Calculated results with some random noise added

When Sc incorporated on the Hf sublattice adjacent to Y incorporated on the Hf sublattice in monoclinic HfO2 (P21/c) is calculated with approximate HSE, the binding energy (positive if they attract) (Fermi level at the conduction band's bottom) is -0.13 eV.